Approximate values from a learned model for materials that may not exist (not calculations):

hexagonal BN(0001)/rhombohedral InF3(01-12) interface, lattice match 2
functional: ML-r2SCAN+rVV10 with HSE06 band edges
valence band offset (film relative to the substrate): 4.73 eV

cubic Si(110)/orthorhombic Ag2GeS3(100) interface
functional: ML-r2SCAN+rVV10 with HSE06 band edges
valence band offset (film relative to the substrate): 0.61 eV

NaCl-type LiI(100)/cubic GaN(100) interface, lattice match 2
functional: ML-r2SCAN+rVV10 with HSE06 band edges
valence band offset (film relative to the substrate): 0.21 eV

cubic LaAlO3(110)/orthorhombic ScAlN2(100) [wurtzite (11-20)] interface
functional: ML-r2SCAN+rVV10 with HSE06 band edges
valence band offset (film relative to the substrate): -2.10 eV

rhombohedral AgScO2(0001)/rhombohedral Ga2O3(01-12) interface
functional: ML-r2SCAN+rVV10 with HSE06 band edges
valence band offset (film relative to the substrate): 3.07 eV

P-3m1 CaCd2Sb2(10-11) on R-3 MgPdF6(0001)
functional: ML-r2SCAN+rVV10 with HSE06 band edges
valence band offset (film relative to the substrate): 3.71 eV

hexagonal KSnAs(10-10)/cubic Rb2Se(110) interface
functional: ML-r2SCAN+rVV10 with HSE06 band edges
valence band offset (film relative to the substrate): 2.09 eV

cubic SrTiO3(100)/tetragonal LaOF(100) interface, lattice match 2
functional: ML-r2SCAN+rVV10 with HSE06 band edges
valence band offset (film relative to the substrate): 0.11 eV

NaCl-type KI(100)/hexagonal Al5C3N(0001) interface
functional: ML-r2SCAN+rVV10 with HSE06 band edges
valence band offset (film relative to the substrate): -1.36 eV

monoclinic Bi2Se3O10(11-1)/cubic ZnSe(100) interface
functional: ML-r2SCAN+rVV10 with HSE06 band edges
valence band offset (film relative to the substrate): -2.61 eV

cubic Li2Se(110)/rhombohedral NaNO3(0001) interface
functional: ML-r2SCAN+rVV10 with HSE06 band edges
valence band offset (film relative to the substrate): 3.05 eV

hexagonal LaBr3(10-11)/cubic SrTiO3(100) interface, lattice match 3
functional: ML-r2SCAN+rVV10 with HSE06 band edges
valence band offset (film relative to the substrate): 0.75 eV